| Crystal | Space group | Case | Functional | Result |
|---|---|---|---|---|
| Al2Si3N6 | R-3c | (11-20) surface | ML-r2SCAN+rVV10 | surface energy σ 2.34 J/m² |
| Sn5Ni5Ta2Hf3 | I4 | - | ML-r²SCAN | ΔE_f -0.44 eV per atom |